Estimated by a model fitted to DFT

The Mn_Hf-Cu_i pair in monoclinic HfO2 (space group P21/c) was studied in estimated HSE06, where its E_B (neutral) equals 4.69 eV.
A vacancy on the Al sublattice paired with the C interstitial at nearest-neighbour distance in w-AlN was studied in surrogate HSE06, where its reaction energy gain for v_Al(-2) + C_i(0) → v_Al–C_i(-2) equals 3.77 eV.
The first-neighbour pair formed by one Mo atom in place of a host Ga atom and one F atom in an interstitial position in β-Ga2O3 was studied in estimated HSE06, where its neutral-state association energy equals 2.52 eV.
Substitutional gallium on the silicon sublattice beside silver replacing a silicon atom in 4H-SiC was studied in surrogate HSE06, where its charge-conserving binding energy for Ag_Si(0) + Ga_Si(-1) → Ag_Si–Ga_Si(-1) equals 0.09 eV.
Within estimated HSE06, Zr on the O site beside substitutional Mg on the Zr sublattice in monoclinic ZrO2 is found to have a binding energy (positive if they attract) (Mg_Zr(-2) + Zr_O(+1) → Mg_Zr–Zr_O(-1)) of 1.56 eV.
Interstitial Co next to interstitial C in diamond cubic Si (space group Fd-3m) was studied in surrogate HSE06, where its binding energy (positive if they attract) (C_i(-1) + Co_i(0) → C_i–Co_i(-1)) equals 1.7 eV.
A Sr_Si substitution beside Be in place of one Si atom in α-quartz SiO2 was studied in ML-estimated HSE06, where its neutral binding energy equals 3.61 eV.
Li on the Ga sublattice next to a single Se atom replacing N in wurtzite GaN was studied in ML-estimated HSE06, where its binding energy (positive if they attract) (Li_Ga(-2) + Se_N(+1) → Li_Ga–Se_N(-1)) equals 1.75 eV.
Within ML-estimated HSE06, a nearest-neighbor pair of a Na_i interstitial and B in place of one C atom in C (space group Fd-3m) is found to have a neutral complex dissociation energy of 6.55 eV.
A beryllium atom occupying a gallium site paired with an oxygen vacancy in crystalline InGaZnO4, with Ga and Zn ordered in rows was studied in ML-predicted HSE06, where its defect-pair binding energy for Be_Ga(-1) + v_O(+2) → Be_Ga–v_O(+1) equals 1.43 eV.
Within ML-HSE06, one C atom in place of a host Si atom immediately neighbouring interstitial Fe in zinc-blende SiGe (an ordered alloy) is found to have a stabilization energy of the pair in C_Si(0) + Fe_i(0) → C_Si–Fe_i(0) of 0.07 eV.
Within surrogate HSE06, the 1NN complex of one Zn atom in place of a host In atom with the Co_i defect in bixbyite In2O3 is found to have a binding energy (positive if they attract) (Zn_In(0) + Co_i(+2) → Zn_In–Co_i(+2)) of 1.73 eV.
One K atom in an interstitial position and a single Ti atom replacing Hf side by side in HfZrO4 (space group Pc) (an ordered alloy) was studied in ML-predicted HSE06, where its fixed-charge binding energy (q = +1) equals 0.37 eV.
Within ML-estimated HSE06, C on As's site next to Mg on Ga's site in zinc-blende GaAs is found to have a reaction energy gain for C_As(-1) + Mg_Ga(-1) → C_As–Mg_Ga(-2) of -0.15 eV.
Within surrogate HSE06, C on Ti's site next to Mo on Ti's site in anatase TiO2 is found to have a pair binding energy (C_Ti(0) + Mo_Ti(+2) → C_Ti–Mo_Ti(+2)) of 0.44 eV.
Within surrogate HSE06, a complex of Hf on the Ge sublattice and one N atom in place of a host Ge atom at nearest-neighbour separation in germanium is found to have a fixed-charge binding energy (q = +1) of 1.06 eV.